{"formula": "glassy 51.1SiO₂-37.8SrO-11.1Sc₂O₃ (mol%)", "xc": "an ML model of a learned potential", "mass density ρm [g/cc]": 3.44}
{"formula": "glassy 77Sc₂O₃-23La₂O₃ (mol%)", "xc": "ML-r²SCAN+rVV10", "remark": "a learned potential made the glass", "modulus of elasticity [GPa]": 119}
{"formula": "PaPOF₈", "sg": "P2₁/c", "xc": "ML-HSE06+D3", "formation energy from the elements [eV per atom]": -3.31}
{"formula": "amorphous As36Sb36S10Se18", "xc": "ML-r²SCAN with HSE06's shift", "remark": "a learned potential made the glass; this method failed a lab check", "predicted optical band gap Eg from the Tauc plot [eV]": 0.63}